Calculated results with some random noise added

| crystal | space group | system | theory | remark | result |
|---|---|---|---|---|---|
| α-quartz SiO2 | - | one F atom in place of a host O atom as a nearest neighbour of one S atom in place of a host O atom | approximate HSE06 | - | binding energy (attraction positive) for F_O(-1) + S_O(0) → F_O–S_O(-1) 0.64 eV |
| 2H-WS2 | P63/mmc | single Mo atom replacing W and the W monovacancy on neighbouring sites | approximate HSE06 | - | binding energy when E_F lies at mid-gap 0.19 eV |
| zircon, ZrSiO4 | - | first-neighbour pair formed by the V_O defect and one La atom in place of a host Zr atom | approximate HSE06 | - | E_B (neutral) 3.79 eV |
| cubic In2O3 | - | complex of a H_i interstitial and an extra, interstitial oxygen atom | approximate HSE06 | - | binding energy, neutral complex from neutral partners 0.58 eV |
| wurtzite AlN | - | B_Al-S_N pair | approximate HSE06 | - | charge-conserving binding energy for B_Al(0) + S_N(+1) → B_Al–S_N(+1) 1.85 eV |
| zinc-blende ZnTe | - | single Te vacancy as a nearest neighbour of the Al_Zn substitutional defect | approximate HSE06 | the host may rearrange around Al_Zn–v_Te(-1); Al_Zn–v_Te can rearrange into a lower defect; v_Te can rearrange into a lower defect | energy released by the reaction Al_Zn(+1) + v_Te(0) + 2 e⁻ → Al_Zn–v_Te(-1) 1.7 eV |
| 4H-SiC | P63mc | Ga_Si-Ga_Si pair | approximate HSE06 | - | binding energy at E_F = the conduction band's bottom -0.52 eV |
| rutile TiO2 | - | nearest-neighbour pair of a single F atom replacing O and substitutional Al on the Ti site | approximate HSE06 | sensitive to the host's soft mode | fixed-charge binding energy (q = -1) -0.14 eV |
| MoS2 | - | vacancy-assisted O on S sites (with V_S), q = 0, bulk 2H | approximate r2SCAN | At the highest saddle the closed shell isn't the lowest electronic state; If the spin changes on the way, to 2 unpaired electrons, the barrier in r2SCAN could be as low as 2.74 eV; If the spin changes on the way, to 2 unpaired electrons, the barrier in HSE06 could be as low as 2.54 eV | migration barrier (within the (0 0 1) plane) 2.94 eV |
| tetragonal SrTiO3 | - | vacancy on the Sr sublattice adjacent to an empty Sr lattice site | approximate HSE06 | sensitive to the host's soft mode; the perfect host can distort, which the reference lacks; the host may rearrange around v_Sr–v_Sr(0); the host may rearrange around v_Sr–v_Sr(-1) | 0/-1 thermodynamic level (from VBM) 0.92 eV |
| β-Ga2O3 | - | N-on-O substitution with substitutional Fe on the Ga site as its nearest neighbour | approximate HSE06 | - | ε(+1/0) referenced to the valence band edge 1.75 eV |
| monoclinic ZrO2 | - | Ta_Zr substitutional defect paired with substitutional Al on the Zr site at nearest-neighbour distance | approximate HSE06 | the host may rearrange around Al_Zr–Ta_Zr(+2); the host may rearrange around Al_Zr(+1) | fixed-charge binding energy (q = +2) 0 eV |
| monoclinic HfO2 | - | C on O's site next to Sn on Hf's site | approximate HSE06 | the host may rearrange around C_O–Sn_Hf(+6); C_O–Sn_Hf(+6) may not be converged | transition level above valence band (+6/+4) 1.43 eV |
| rhombohedral LaAlO3 | - | N on O's site | approximate HSE06 | - | thermodynamic 0/-1 level above the valence band 2.36 eV |
| bromellite (BeO) | - | substitutional B on the Be site immediately neighbouring the Li-on-Be substitution | approximate HSE06 | some electrons of B_Be–Li_Be(-4) may be the host's own; B_Be–Li_Be(-4) may not be converged | transition level below conduction band (-2/-4) 0.56 eV |
| C | Fd-3m | B on C's site next to Be on C's site | approximate HSE06 | - | charge-conserving binding energy for B_C(-1) + Be_C(+1) → B_C–Be_C(0) 2.21 eV |
| hexagonal GaN | - | substitutional S on the N sublattice next to a Sn_Ga substitution | approximate HSE06 | - | defect-pair binding energy for S_N(+1) + Sn_Ga(+1) + e⁻ → S_N–Sn_Ga(+1) -0.86 eV |
| tetragonal GeO2 | - | Ge vacancy | approximate HSE06 | v_Ge(0) can rearrange into a lower defect; the host may rearrange around v_Ge(0); the host may rearrange around v_Ge(-1); v_Ge can rearrange into a lower defect | transition level below conduction band (0/-1) 2.3 eV |
| A-La2O3 | - | first-neighbour pair formed by Si substituting for La and interstitial H | approximate HSE06 | - | binding energy for all-neutral constituents 3.58 eV |
| InGaZnO4 | P2/m | Al on Zn's site next to Hf on In's site, an ordered alloy | approximate HSE06 | - | binding energy of the complex formed via Al_Zn(+1) + Hf_In(+1) → Al_Zn–Hf_In(+2) -0.23 eV |
| 2H-WSe2 | - | 1NN complex of Re on the W sublattice with substitutional Cl on the Se site | approximate HSE06 | the donor level of Re_W is probably too deep | binding energy, neutral complex from neutral partners 1 eV |
| β-Si3N4 | - | complex of substitutional Mg on the Si site and a single C atom replacing Si at nearest-neighbour separation | approximate HSE06 | the host may rearrange around C_Si–Mg_Si(+1) | equilibrium binding energy at the valence band's top 3.19 eV |
| zinc-blende SiGe | F-43m | B_Ge-F_i complex, an ordered alloy | approximate HSE06 | B_Ge–F_i(0) can rearrange into a lower defect; B_Ge–F_i can rearrange into a lower defect; F_i can rearrange into a lower defect | charge-neutral pair binding energy 1.34 eV |
| ZB GaAs | - | Ga_As-S_As complex | approximate HSE06 | - | charge-conserving binding energy for Ga_As(-2) + S_As(+1) → Ga_As–S_As(-1) 0.42 eV |
| zinc-blende InP | - | complex of Sn substituting for In and a V_In vacancy | approximate HSE06 | Sn_In–v_In(0) can rearrange into a lower defect; Sn_In–v_In can rearrange into a lower defect; v_In(0) can rearrange into a lower defect; the host may rearrange around v_In(0); v_In can rearrange into a lower defect | charge-neutral pair binding energy 0.72 eV |
| diamond cubic Si | - | B in place of one Si atom paired with a Si vacancy | approximate HSE06 | - | defect-pair binding energy for B_Si(-1) + v_Si(0) → B_Si–v_Si(-1) 0.16 eV |
| zinc-blende GaP | - | vacancy on the P sublattice and the Te_P substitutional defect on neighbouring sites | approximate HSE06 | Te_P–v_P can rearrange into a lower defect; v_P can rearrange into a lower defect | neutral-state association energy 1.66 eV |
| TiN | - | Si_Ti + V_Ti complex, rock-salt | approximate r2SCAN | The lowest form has the vacancy as far from the guest as the definition allows, so they may repel, and be kept together only by the definition | diffusion barrier (in all three dimensions) 3.36 eV |
| zinc-blende CdTe | - | Cl on Te's site next to a vacancy of Cd | approximate HSE06 | - | binding energy (positive if they attract) (Fermi level at the conduction band's bottom) 0.82 eV |
| Al2O3 | - | +2 state of diffusing Mg interstitials, θ-phase | approximate HSE06 | - | migration barrier (along [0 1 0]) 0.76 eV |
| garnet Y3Al5O12 | - | C_int [+4] | approximate HSE06 | - | rate-limiting migration barrier (in all three dimensions) 2.26 eV |
| rutile SnO2 | P4_2/mnm | interstitial vanadium diffusion, triply positive, unpaired electrons: 2 | approximate DFT (r2SCAN) | - | migration barrier (along [0 0 1]) 1.24 eV |